Machine-learning estimates, not calculations

{"formula": "4H-SiC", "case": "hydrogen–gold defect pair (Hᵢ–Au_C)", "xc": "ML-HSE", "remark": "shallow levels aren't counted", "transition level above valence band (-1/-2) [eV]": 2.3}
{"formula": "monoclinic HfO₂", "case": "niobium–cadmium defect pair (Nb_Hf–Cd_Hf)", "xc": "ML-estimated HSE", "binding energy (positive if they attract) (Fermi level at the conduction band's bottom) [eV]": -0.31}
{"formula": "monoclinic ZrO₂", "case": "indium–barium defect pair (In_Zr–Ba_Zr)", "xc": "surrogate HSE", "binding energy (positive if they attract) (Fermi level at mid-gap) [eV]": -0.1}
{"formula": "rutile GeO₂", "case": "nitrogen–zirconium defect pair (Nᵢ–Zr_Ge)", "xc": "ML-predicted HSE", "remark": "shallow levels aren't counted", "transition level above valence band (+3/+2) [eV]": 0.34}
{"formula": "diamond cubic Si", "case": "manganese–germanium defect pair (Mnᵢ–Ge_Si)", "xc": "surrogate HSE", "binding energy (positive if they attract) (Ge_Si(0) + Mn_i(0) → Ge_Si–Mn_i(0)) [eV]": 0.02}
{"formula": "zinc-blende GaAs", "case": "zirconium–arsenic defect pair (Zr_Ga–As_Ga)", "xc": "ML-estimated HSE", "binding energy (positive if they attract) (As_Ga(+2) + Zr_Ga(+1) → As_Ga–Zr_Ga(+3)) [eV]": -0.53}
{"formula": "wurtzite AlN", "case": "potassium–lanthanum defect pair (Kᵢ–La_Al)", "xc": "estimated HSE", "remark": "shallow levels aren't counted", "transition level above valence band (+1/-1) [eV]": 5.35}
{"formula": "α-Al2O3", "sg": "R-3c", "case": "Na on Al's site next to Ti on Al's site", "xc": "ML-predicted HSE", "remark": "shallow levels aren't counted", "transition level above valence band (+1/0) [eV]": 0.86}
{"formula": "beta-Ga₂O₃", "sg": "C2/m", "case": "vacancy–calcium defect pair (V_Ga–Ca_Ga)", "xc": "ML-HSE", "remark": "shallow levels aren't counted", "transition level below conduction band (-1/-2) [eV]": 2.08}
{"formula": "rutile SnO2", "sg": "P42/mnm", "case": "Cl on O's site next to Na on Sn's site", "xc": "ML-predicted HSE", "remark": "shallow levels aren't counted", "transition level above valence band (-1/-2) [eV]": 1.61}